Estimated by a model fitted to DFT

Within surrogate HSE06, Ca occupying one Sn site and an extra C atom between lattice sites side by side in rutile SnO2 is found to have a binding energy (positive if they attract) (Ca_Sn(-2) + C_i(+4) → Ca_Sn–C_i(+2)) of 4.5 eV.
A nearest-neighbor pair of substitutional tungsten on the silicon sublattice and a tellurium atom occupying an oxygen site in HfSiO4 (I41/amd) was studied in ML-predicted HSE06 (remark: shallow levels aren't counted), where its energy of the +4/+2 transition below the conduction band bottom equals 6.22 eV.
Within estimated HSE06, the nearest-neighbour configuration of the P vacancy and O on the P sublattice in zinc-blende InP (F-43m) is found to have a binding energy of the +2 complex of 0.16 eV.
Within estimated HSE06, one Sc atom in place of a host Cu atom and F at a site normally held by O on neighbouring sites in Cu2O (Pn-3m) (remark: shallow levels aren't counted) is found to have a +1/0 level, VBM-referenced of 1.67 eV.
Fe on the Al sublattice next to substitutional Zn on the Al site in corundum (Al2O3) was studied in estimated HSE06 (remark: shallow levels aren't counted), where its ε(+2/+1) measured down from the conduction band edge equals 7.91 eV.
Substitutional Ag on the Si site immediately neighbouring one K atom in an interstitial position in Si-I was studied in estimated HSE06, where its pair binding energy (Ag_Si(-2) + K_i(+1) → Ag_Si–K_i(-1)) equals 1.15 eV.
The Ag_C-V_C complex in 4H-SiC was studied in estimated HSE06, where its binding energy of the complex formed via Ag_C(-2) + v_C(0) → Ag_C–v_C(-2) equals 3 eV.
Within estimated HSE06, a complex of a Ca_Zr substitution and magnesium at a zirconium site in monoclinic ZrO2 (remark: shallow levels aren't counted) is found to have a transition level above valence band (-2/-4) of 2.05 eV.
Within surrogate HSE06, an Y atom occupying a Hf site next to interstitial Li in monoclinic HfO2 (P21/c) (remark: shallow levels aren't counted) is found to have a ε(0/-1) referenced to the valence band edge of 5.58 eV.
Within ML-estimated HSE06, the first-neighbour pair formed by the Na_i defect and the Y_Zr substitutional defect in HfZrO4 (Pc) (an ordered alloy) is found to have a binding energy (positive if they attract) (Fermi level at the host's own trapped hole's level) of 0.03 eV.
Within estimated HSE06, Hf(i) in charge state +2 in GaP (F-43m) (zinc-blende) is found to have an energy barrier for diffusion (excluding formation) of 1.75 eV.
Within ML-estimated HSE06, the B-on-Ge substitution immediately neighbouring substitutional Mg on the Ge site in diamond-cubic Ge (Fd-3m) is found to have a binding energy (attraction positive) for B_Ge(-1) + Mg_Ge(-2) → B_Ge–Mg_Ge(-3) of -0.39 eV.
A sulfur atom occupying an oxygen site next to a vacant beryllium site in wurtzite BeO was studied in ML-estimated HSE06 (remark: shallow levels aren't counted), where its transition level above valence band (+3/+2) equals 0.81 eV.
Mn on the Sn sublattice next to substitutional P on the O site in alpha-SnO (P4/nmm) was studied in surrogate HSE06, where its binding energy with the Fermi level at mid-gap equals 0.61 eV.
The Ag_Ge-Zr_Ge pair in rutile GeO2 (P42/mnm) was studied in estimated HSE06, where its binding energy (positive if they attract) (between neutral defects) equals 0.25 eV.
The nearest-neighbour configuration of Sc on the Zn sublattice and the Sb_Ga substitutional defect in crystalline InGaZnO4, with Ga and Zn ordered in rows was studied in estimated HSE06, where its fixed-charge binding energy (q = +3) equals -0.56 eV.
As on Si's site next to C on Si's site in β-Si3N4 (P63/m) was studied in ML-predicted HSE06, where its binding energy with the Fermi level at mid-gap equals 0.34 eV.
Within ML-estimated HSE06, a complex of Ge in place of one In atom and a N atom at an interstitial site in bixbyite In2O3 is found to have a binding energy (positive if they attract) (Ge_In(+1) + N_i(0) → Ge_In–N_i(+1)) of 0.51 eV.
A complex of a manganese atom occupying a gallium site and an oxygen atom at an interstitial site in monoclinic Ga2O3 was studied in ML-estimated HSE06, where its equilibrium binding energy at the host's own trapped hole's level equals -0.32 eV.
The 1NN complex of one Sc atom in place of a host Al atom with Re occupying one Al site in wurtzite AlN (P63mc) was studied in ML-HSE06, where its binding energy (positive if they attract) (Fermi level at the valence band's top) equals -0.07 eV.
Within ML-estimated HSE06, Ga on As's site next to Mg on Ga's site in zinc-blende GaAs is found to have an energy gain upon Ga_As(-1) + Mg_Ga(-1) → Ga_As–Mg_Ga(-2) of -0.32 eV.
A complex of a C atom occupying a La site and a C_La substitution in hexagonal La2O3 (P-3m1) was studied in ML-HSE06 (remark: shallow levels aren't counted), where its location of ε(+2/0) above the valence band edge equals 3.53 eV.
Within ML-HSE06, a nearest-neighbor pair of Sn replacing a Ga atom and F in place of one N atom in wurtzite GaN (remark: shallow levels aren't counted) is found to have a +3/+1 level, VBM-referenced of 1.44 eV.
Within estimated HSE06, one Ag atom in place of a host Ti atom immediately neighbouring a single Fe atom replacing Ti in rutile TiO2 is found to have a binding energy of the complex formed via Ag_Ti(-1) + Fe_Ti(-1) → Ag_Ti–Fe_Ti(-2) of 0.23 eV.
Within ML-estimated HSE06, a single Ta atom replacing W and Re occupying one W site on neighbouring sites in bulk 2H-WS2 is found to have a binding energy of the pair in charge state 0 of 0.43 eV.
Within estimated HSE06, the nearest-neighbour pair of Te at a site normally held by C and the Mg-on-C substitution in C (Fd-3m) is found to have a binding energy of the pair in charge state +1 of 5.01 eV.